Estimates, from a fitted model

For each compound: ML-estimated characteristic Debye temperature [kelvin]; ML-estimated incompressibility [GPa]; ML-estimated energy of formation [eV/atom]; ML-estimated heat conductivity [W m⁻¹ K⁻¹]; ML-estimated linear thermal expansion coefficient [ppm/K]
As₃Cl₇ | 151 8.8 -0.72 1.0 37.4
Mg3In2Fe2Si6O21 | 616 161 -2.7 4.6 4.1
Er₀.₆₃Mn₁.₃₇O₃ | 475 156 -2.7 2.6 8.7
Nb₀.₉₆Ta₀.₀₄ | 268 173 -0.04 44 7.4
Sr₀.₉₈₅Ba₀.₀₀₂₁Eu₀.₀₀₄₉VO₂.₉₁ | 583 184 -3.0 21 10.6
ErNiPO | 330 136 -2.1 9 11.6
Al₂HgSb₂ | 198 45.5 -0.16 3.7 10.9
Li₀.₂₂Ag₀.₇₈GaSe₂ | 206 47.8 -0.62 0.77 8.2